Estimates for ideal, clean interfaces

- P4/mmm FeNi(100) on I4/mmm K2HgO2(110): ML-estimated r2SCAN+rVV10 (remark: this method failed a lab check: work of separation) interface separation energy 2.4 J/m2
- Im-3m Na(100) on P42/mnm MnO2(110): ML-estimated r2SCAN+rVV10 (remark: this method failed a lab check: work of separation) interface separation energy 1.9 J/m2
- film of CrB-type NiB(111) on monoclinic As2Te3(001): ML-estimated r2SCAN+rVV10 (remark: this method failed a lab check: work of separation) interface separation energy 0.8 J/m2
- film of 1T-PdTe2(0001) on tetragonal Nb5Te4(100): ML-estimated r2SCAN+rVV10 interface separation energy 0.4 J/m2
- film of tetragonal Mo5Si3(101) on hexagonal Ru(10-11): ML-estimated r2SCAN+rVV10 interface separation energy 5.3 J/m2
- film of cubic Ir(111) on pyrochlore Lu2Sn2O7(110): ML-estimated r2SCAN+rVV10 (remark: this method failed a lab check: work of separation) interface separation energy 1.3 J/m2
- P63/mmc Os(0001) on Pnma ScAlO3(001): ML-estimated r2SCAN+rVV10 (remark: this method failed a lab check: work of separation) interface separation energy 1.8 J/m2
- film of monoclinic Co2Al9(101) on orthorhombic YGe3(021): ML-estimated r2SCAN+rVV10 interface separation energy 2.4 J/m2